Machine-learning estimates, not calculations

formula & space group & system & functional & remark & result \\
\hline
4H-SiC & - & Bi$_{\mathrm{C}}$–S$_{\mathrm{C}}$ & surrogate hybrid DFT (HSE06) & - & binding energy of the complex for neutral defects (isolated defects minus complex) 0.84 eV \\
monoclinic ZrO$_{2}$ & - & migration of the sodium interstitial, q = +1 & ML-predicted DFT (r2SCAN) & - & migration barrier 2.03 eV \\
baddeleyite-type HfO$_{2}$ & - & C$_{\mathrm{Hf}}$–H$_{\mathrm{i}}$ & ML-hybrid DFT (HSE06) & shallow levels aren't counted & charge-state transition level (2+/+) referenced to the VBM 0.41 eV \\
monoclinic Ga$_{2}$O$_{3}$ & - & Cl$_{\mathrm{O}}$–Mn$_{\mathrm{Ga}}$ & surrogate hybrid DFT (HSE06) & shallow levels aren't counted & charge-state transition level (+/0) referenced to the VBM 2.23 eV \\
AlN (aluminum nitride) & - & Ti$_{\mathrm{Al}}$–H$_{\mathrm{i}}$ & ML-hybrid DFT (HSE06) & - & binding energy of the complex for Fermi level in the middle of the gap (isolated defects minus complex) 0.56 eV \\
Si & - & N$_{\mathrm{i}}$–Si$_{\mathrm{i}}$ & estimated hybrid DFT (HSE06) & shallow levels aren't counted & charge-state transition level (+/-) referenced to the VBM 1.09 eV \\
monoclinic InGaZnO$_{4}$ (indium gallium zinc oxide) & P2/m & B$_{\mathrm{Ga}}$–V$_{\mathrm{Ga}}$, an ordered alloy & ML-predicted hybrid DFT (HSE06) & - & binding energy of the complex for Fermi level at the valence band maximum (isolated defects minus complex) 0.94 eV \\
ZnO (zinc oxide) & - & As$_{\mathrm{Zn}}$–Se$_{\mathrm{O}}$ & ML-hybrid DFT (HSE06) & shallow levels aren't counted & charge-state transition level (3+/2+) referenced to the VBM 1.12 eV \\
rutile TiO$_{2}$ & - & migration of the phosphorus interstitial, q = +1 & surrogate DFT (r2SCAN) & - & migration barrier 1.04 eV \\
alpha-quartz SiO2 & P3221 & I on O's site next to Mg on Si's site & ML-estimated hybrid DFT (HSE06) & - & binding energy of the complex for Fermi level at the valence band maximum (isolated defects minus complex) 5.32 eV \\
θ-Al$_{2}$O$_{3}$ & - & migration of the bismuth interstitial, q = +3 & surrogate DFT (r2SCAN) & - & migration barrier 1.59 eV \\
rutile SnO$_{2}$ & - & vacancy-mediated cadmium diffusion on the tin sublattice, q = -6 & ML-DFT (r2SCAN) & - & migration barrier 2.19 eV \\
diamond-cubic Ge & Fd-3m & In on Ge's site next to Pd on Ge's site & estimated hybrid DFT (HSE06) & - & binding energy of the complex for (In$_{\mathrm{Ge}}$-Pd$_{\mathrm{Ge}}$)$^{2-}$ formed from In$_{\mathrm{Ge}}^{-}$ + Pd$_{\mathrm{Ge}}^{-}$ (isolated defects minus complex) 0.07 eV \\
zinc-blende GaAs & F-43m & Li on Ga's site next to Si on Ga's site & ML-hybrid DFT (HSE06) & shallow levels aren't counted & charge-state transition level (0/-) referenced to the VBM 0.06 eV \\
wurtzite GaN & P63mc & Cl on N's site next to Mg on Ga's site & ML-hybrid DFT (HSE06) & - & binding energy of the complex for (Cl$_{\mathrm{N}}$-Mg$_{\mathrm{Ga}}$)$^{+}$ formed from Cl$_{\mathrm{N}}^{2+}$ + Mg$_{\mathrm{Ga}}^{-}$ (isolated defects minus complex) 1.37 eV \\